Surrogate-model predictions

We ran estimated HSE06 on In atom at an interstitial site carrying total charge +3 in SiC (4H) and found that its energy barrier for diffusion (excluding formation) is 2.75 eV.